Machine-learning estimates for possibly hypothetical materials (not simulated directly):

Compound; Case; Functional; Remark; Result
fcc Ru; Pd as a dilute alloying solute; ML-r²SCAN; -; heat of solution from its element 0.64 eV
amorphous Si0.7Zr0.25Nb0.05O2.02; -; ML-r²SCAN+rVV10; a learned potential made the glass; Young's modulus 68 GPa